At the ML-r2SCAN and r2SCAN+rVV10 level, tetragonal Al2TeS2 in I4_1md shows a low-frequency dielectric constant of 7.

At the ML model of the study of a defect (r2SCAN, against HSE06's band edges) level, an O vacancy in triclinic V4Li3O12 in P1 (remark: further charges may be stable) shows a defect formation enthalpy at mid-gap EF under the growth conditions most favourable to the defect of 0.1 eV.

At the ML-HSE06 level, monoclinic Ce4Ra4AsC2IBr8 in C2/m shows a predicted band gap of 1.3 eV.

At the ML-HSE06 with spin–orbit coupling level, Al0.6875Ga0.3125P0.8125Sb0.1875/Si0.03125Ge0.96875 on Ge(110) (remark: this method failed a lab check) shows a barrier height for holes going from Al0.6875Ga0.3125P0.8125Sb0.1875 to Si0.03125Ge0.96875 of -1.0 eV.

At the ML-r2SCAN level, triclinic BaZrP2O8 (001) in P1 (from the bulk band edges) shows an ionization potential (IP) of 7.1 eV.

According to ML-HSE06, a Se self-interstitial in tetragonal Hg2SeS in P-4m2 (remark: further charges may be stable) has a (+1/0) donor level above the valence band of 0.2 eV.

At the ML model of a dielectric-dependent hybrid with spin–orbit coupling level, β-Al1.25In0.25Ga0.5O3/β-Al0.75Ga1.25O3 on β-AlGaO3(010) (remark: this method failed a lab check) shows a barrier height for holes going from β-Al1.25In0.25Ga0.5O3 to β-Al0.75Ga1.25O3 of -0.2 eV.

At the ML-HSE06 level, tetragonal Ga3AlGe2O8 in P-4 shows a clamped-ion dielectric permittivity ε(∞) of 3.2.

At the ML-HSE06 with spin–orbit coupling level, GaAs/Al0.875Ga0.125As0.9375P0.0625 on In0.75Al0.25As(001) (remark: this method failed a lab check) shows a barrier height for electrons going from GaAs to Al0.875Ga0.125As0.9375P0.0625 of 0.5 eV.

According to ML-r2SCAN, hexagonal In3Ir2Rh3 (0001) in P-62m has a surface energy γ of 1.5 J/m².

At the ML-r2SCAN+rVV10 level, tetragonal Cu2BaO4 in P4/mnc shows a mh of 4 m_0.

According to ML-r2SCAN, Ga on H-terminated diamond(001) has an interfacial energy of 0.8 J/m².